These calculated values have been blurred a little, so none is exact

formula, space group, system, functional, result
In2O3, Ia-3, "Mg interstitial, q = +2, bixbyite", approximate r2SCAN, kinetic barrier to long-range diffusion (in all three dimensions) 1.56 eV
wurtzite GaN, P63mc, nearest-neighbor pair of a Sc atom occupying a Ga site and F on the N site, approximate HSE06, binding energy (positive if they attract) (between neutral defects) 0.76 eV